Estimated by a model fitted to DFT

According to estimated r²SCAN+rVV10, C15 NdPt2(110) on a rock-salt LaBi(100) substrate has a work of separation per unit area of 1.9 J/m2.
According to estimated r²SCAN+rVV10, tetragonal ZrSiS(001) on a monoclinic CoGe(100) substrate has a work of separation per unit area of 0.99 J/m2.
At the estimated r²SCAN+rVV10 level, L12 NbIr3(100) on a rutile IrO2(110) substrate shows a work of separation per unit area of 4.1 J/m2.
At the estimated r²SCAN+rVV10 level, hexagonal CaAgAs(10-10) on a tetragonal LuVO4(100) substrate shows a work of separation per unit area of 0.85 J/m2.
According to estimated r²SCAN+rVV10, rock-salt PaN(111) on a hexagonal Ta2AlC(0001) substrate has a work of separation per unit area of 4.32 J/m2.
According to estimated r²SCAN+rVV10, β-Ta2N(10-10) on an α-V2C(110) substrate has a work of separation per unit area of 5.07 J/m2.
At the estimated r²SCAN+rVV10 level, marcasite-type CuSe2(010) on a cubic BaO(100) substrate (remark: this method failed a lab check: work of separation) shows a work of separation per unit area of 0.55 J/m2.
According to estimated r²SCAN+rVV10, hexagonal GaN(10-10) on an orthorhombic Sr2Si(001) substrate has a work of separation per unit area of 1.5 J/m2.
According to estimated r²SCAN+rVV10, cubic Yb(110) on a tetragonal Ni3P(110) substrate has a work of separation per unit area of 2.43 J/m2.
At the estimated r²SCAN+rVV10 level, Cu(001) deposited on Ti-terminated Ti3AlC2(0001) (remark: this method has passed no lab check, and failed one on pairs that react) shows an interface separation energy of 4.26 J/m2.
According to estimated r²SCAN+rVV10, orthorhombic TcP3(100) on a trigonal La2O2Se(01-11) substrate has a work of separation per unit area of 0.91 J/m2.
At the estimated r²SCAN+rVV10 level, Heusler Co2FeSi(111) on a tetragonal K2MgH4(001) substrate (remark: this method failed a lab check: work of separation) shows a work of separation per unit area of 0.84 J/m2.
At the estimated r²SCAN+rVV10 level, rhombohedral CuFeO2(01-12) on a rhombohedral CuRhO2(10-11) substrate shows a work of separation per unit area of 2.2 J/m2.
At the estimated r²SCAN+rVV10 level, cubic Mo3Ga(100) on an orthorhombic Sr3GeO(010) substrate (remark: this method failed a lab check: work of separation) shows a work of separation per unit area of 2 J/m2.
At the estimated r²SCAN+rVV10 level, fcc Cu(111) on a η′-Cu6Sn5(001) substrate shows a work of separation per unit area of 2.42 J/m2.
According to estimated r²SCAN+rVV10, rhombohedral NaErS2(0001) on a tetragonal SrO2(001) substrate has a work of separation per unit area of 0.4 J/m2.
At the estimated r²SCAN+rVV10 level, Fm-3m Au(110) on F-43m CuI(100) (remark: this method failed a lab check: work of separation) shows a work of separation per unit area of 1 J/m2.
At the estimated r²SCAN+rVV10 level, cubic AuZn(100) on an antifluorite K2Te(111) substrate (remark: this method failed a lab check: work of separation) shows a work of separation per unit area of 0.63 J/m2.
At the estimated r²SCAN+rVV10 level, orthorhombic AuSn4(001) on a rhombohedral NaYS2(0001) substrate (remark: this method failed a lab check: work of separation) shows a work of separation per unit area of 0.44 J/m2.
At the estimated r²SCAN+rVV10 level, Pm-3m YZn(100) on Fd-3m Ge(110) (remark: this method failed a lab check: work of separation) shows a work of separation per unit area of 2.81 J/m2.
At the estimated r²SCAN+rVV10 level, P63/mmc AuSn(0001) on R-3m RbSmO2(10-14) (remark: this method failed a lab check: work of separation) shows a work of separation per unit area of 0.99 J/m2.
At the estimated r²SCAN+rVV10 level, NaTl-type LiGa(111) on a C49 ZrSi2(010) substrate shows a work of separation per unit area of 1.9 J/m2.
According to estimated r²SCAN+rVV10, CuAu(101) deposited on Mo2N(101) (remark: this method has passed no lab check, and failed one on pairs that react) has an interface separation energy of 2.68 J/m2.
According to estimated r²SCAN+rVV10, Ni(111) deposited on PbF2(110) (remark: this method failed a lab check: a work of adhesion's change between two substrates) has an interface separation energy of 0.74 J/m2.